Surrogate-model predictions

BaZnO2(0001) [P3_121] covered by Al(111) [Fm-3m] / ML-predicted r2SCAN+rVV10 (remark: this method failed a lab check: work of separation) / work of interfacial separation 1.26 J m⁻²
Li3Sb(100) [Fm-3m] covered by InGaSb2(001) [P-4m2] [zincblende (100)] / ML-predicted r2SCAN+rVV10 / work of interfacial separation 1.54 J m⁻²
SrZrN2(10-14) [R-3m] covered by YSb(100) [Fm-3m] / ML-predicted r2SCAN+rVV10 (remark: this method failed a lab check: work of separation) / work of interfacial separation 0.8 J m⁻²
TaSb2(10-1) [C2/m] covered by Mo5Si3(100) [I4/mcm] / ML-predicted r2SCAN+rVV10 / work of interfacial separation 2.05 J m⁻²
Pd(100) [Fm-3m] covered by LuIr2(111) [Fd-3m] / ML-predicted r2SCAN+rVV10 / work of interfacial separation 4.49 J m⁻²
P63/mmc RhTe(10-10) on R-3m RbErS2(10-14) / ML-predicted r2SCAN+rVV10 (remark: this method failed a lab check: work of separation) / work of interfacial separation 0.4 J m⁻²
Yb(100) [Fm-3m] covered by TaSb2(10-1) [C2/m] / ML-predicted r2SCAN+rVV10 / work of interfacial separation 2.08 J m⁻²
CaMg2N2(10-11) [P-3m1] covered by ZnWO4(010) [P2/c] / ML-predicted r2SCAN+rVV10 / work of interfacial separation 1.08 J m⁻²